Estimated by a model fitted to DFT

## tetragonal V3B2(201)/cubic SrPd2(100)
surrogate r²SCAN+rVV10 results
work of separation per unit area: 2.91 J/m2

## dimolybdenum nitride (101)–nickel monoaluminide (110) interface
surrogate r²SCAN+rVV10 results
remark: this method has passed no lab check, and failed one on pairs that react
interface separation energy: 2.99 J/m2

## cubic hafnium nitride (100)/trigonal tantalum hemicarbide (0001)
surrogate r²SCAN+rVV10 results
work of separation per unit area: 2.96 J/m2

## P6/mmm SrPd5(10-10) on Fm-3m LaP(100)
surrogate r²SCAN+rVV10 results
remark: this method failed a lab check: work of separation
work of separation per unit area: 2.45 J/m2

## hexagonal AuSn(10-11)/hexagonal zirconium(0001)
surrogate r²SCAN+rVV10 results
work of separation per unit area: 2.96 J/m2

## rhombohedral trinickel diselenide (11-20)/tetragonal dinickel boride (101)
surrogate r²SCAN+rVV10 results
work of separation per unit area: 3.64 J/m2

## monoclinic lanthanum disilicate (001)/zircon-type NbBO4(110)
surrogate r²SCAN+rVV10 results
work of separation per unit area: 1.33 J/m2

## orthorhombic nickel germanide (101)/trigonal zirconium diselenide (0001)
surrogate r²SCAN+rVV10 results
remark: this method failed a lab check: work of separation
work of separation per unit area: 0.8 J/m2

## tetragonal KGa3(112)/hexagonal SrAgP(10-10)
surrogate r²SCAN+rVV10 results
work of separation per unit area: 1.12 J/m2

## tetragonal Mo3B2(201)/cubic lead selenide (110)
surrogate r²SCAN+rVV10 results
remark: this method failed a lab check: work of separation
work of separation per unit area: 2.16 J/m2

## cubic lead selenide (110)/cubic MgSe2(100)
surrogate r²SCAN+rVV10 results
work of separation per unit area: 0.39 J/m2

## hexagonal LaZn5(10-10)/cubic yttrium phosphide (100)
surrogate r²SCAN+rVV10 results
work of separation per unit area: 1.54 J/m2

## body-centered cubic molybdenum(110)/rhombohedral KErTe2(11-20)
surrogate r²SCAN+rVV10 results
remark: this method failed a lab check: work of separation
work of separation per unit area: 1.62 J/m2

## cubic Laves phase LuIr2(111)/orthorhombic tin monosulfide (100)
surrogate r²SCAN+rVV10 results
remark: this method failed a lab check: work of separation
work of separation per unit area: 1.83 J/m2

## hafnium germanate (112)–lanthanum(001) interface
surrogate r²SCAN+rVV10 results
remark: this method failed a lab check: a work of adhesion's change between two substrates
interface separation energy: 2.82 J/m2

## Fm-3m ScSb(100) on P63/mmc PdTe(10-10)
surrogate r²SCAN+rVV10 results
work of separation per unit area: 0.69 J/m2